ML estimates for real and hypothetical materials:

With ML-r2SCAN, we obtain for Nb₂GaN (P6₃/mmc, No. 194) a mean linear thermal expansion at 300 K of 7.4 ppm/K.

With ML-r2SCAN+rVV10, we obtain for MgGaAsS (R3m) a predicted band gap of 1.56 eV.

Calculations on Ba₂YGaO₅ (P2₁/c, No. 14) with ML-r2SCAN+rVV10 yield a hole mass of 4.5 m_e.

With ML-r2SCAN, we obtain for MgAg on AlP(001) an interface energy of 0.72 J/m².

Calculations on the PdSn₃/c-BN(001) interface with ML-r2SCAN yield an interface energy of 4.64 J/m².

With ML-r2SCAN+rVV10, we obtain for TaN-ended Ta₂N(112̄1) (ε-Fe2N type) covered by Os(0001) (remark: this method failed a lab check) a work of separation of 5.16 J/m².

Calculations on ScPtBi (F-43m) with ML-HSE06 yield an electronic permittivity of 19.3.

Calculations on MnGe₂ (P4/mmm, No. 123) with ML-PBEsol yield a phonon-limited resistivity at 300 K of 50 μΩ cm.